Estimates, from a fitted model

Columns: ML-estimated shear modulus G [gigapascals]; ML-estimated formation energy [eV/atom]
P-1 AgP10: 23.6 -0.06
Gd3TaO7: 79 -3.66